Approximate values: calculated results with some random noise added.

When the V_O–H_i pair in m-HfO2 (remark: the atom fills the vacancy) is treated with approximate HSE, the association energy (energy released on pairing) for Fermi energy at mid-gap is about 1.0 eV.
According to approximate HSE, the association energy (energy released on pairing) for (Sn_Ga-V_N)[2+] from Sn_Ga[+] + V_N[+] for Sn on Ga's site next to a vacancy of N in wurtzite GaN (P63mc) equals about 0.1 eV.
Note that the approximate r²SCAN association energy (energy released on pairing) for (Be_Ga-In_Ga)[-] from Be_Ga[-] + In_Ga[0] for the Be_Ga–In_Ga pair in ZB GaAs is about -0.03 eV.
In the case of the P_Si–H_i pair in beta-Si3N4 (P63/m) (remark: some electrons of P_Si–H_i(-4) may be the host's own; P_Si–H_i(-4) may not be converged; some electrons of P_Si(-3) may be the host's own), the association energy (energy released on pairing) for Fermi energy at the conduction band edge from approximate HSE is 0.0 eV.
For the N_O–H_i pair in theta-Al2O3, the approximate r²SCAN association energy (energy released on pairing) for (N_O-H_i)[2+] from N_O[+] + H_i[+] is about -0.4 eV.
At the approximate HSE level, the association energy (energy released on pairing) for Fermi energy at mid-gap for the In_Hf–Si_Hf pair in monoclinic HfO2 (P21/c) is about 0.26 eV.
Here the association energy (energy released on pairing) for (Al_Ga-V_Ga)[3-] from Al_Ga[0] + V_Ga[3-] for the Al_Ga–V_Ga pair in InGaZnO4 (P2/m, an ordered alloy) (remark: Al_Ga–v_Ga can rearrange into a lower defect; v_Ga can rearrange into a lower defect) is given by approximate HSE as about 0.3 eV.
For reference, the approximate HSE association energy (energy released on pairing) for (P_Si-V_C)[-] from P_Si[+] + V_C[2-] for the P_Si–V_C pair in 4H-SiC is 2.4 eV.
The association energy (energy released on pairing) for (C_B-C_B)[2+] from C_B[+] + C_B[+] that approximate HSE assigns to the C_B–C_B pair in cubic BN is -0.83 eV.
Approximate PBE0 puts the association energy (energy released on pairing) for (N_O-V_O)[7+] from N_O[5+] + V_O[2+] for N on O's site next to a vacancy of O in monoclinic HfO2 (P21/c) (remark: the host may rearrange around N_O–v_O(+7); N_O–v_O(+7) may not be converged; N_O(+5) may not be converged) at about -1.25 eV.
In approximate r²SCAN, the association energy (energy released on pairing) for (V_O-H_i)[3+] from V_O[2+] + H_i[+] associated with the V_O–H_i pair in B1 MgO is about -0.73 eV.
According to approximate HSE, the association energy (energy released on pairing) for (O_F-V_F)[0] from O_F[-] + V_F[+] for the O_F–V_F pair in CaF2 (Fm-3m) equals about 0.6 eV.
In the case of Ta on Sn's site next to Zn on Sn's site in rutile SnO2 (P42/mnm), the association energy (energy released on pairing) for (Ta_Sn-Zn_Sn)[0] from Ta_Sn[+] + Zn_Sn[-] from approximate r²SCAN is about 0.94 eV.
Within the approximate r²SCAN approximation, the association energy (energy released on pairing) for (Sn_Si-Zn_Si)[2-] from Sn_Si[0] + Zn_Si[2-] for the Sn_Si–Zn_Si pair in diamond cubic Si takes the value -0.1 eV.
Applied to the C_Ga–C_Ga pair in wurtzite GaN (P63mc), approximate HSE gives the association energy (energy released on pairing) for Fermi energy at the valence band edge as about 1.35 eV.
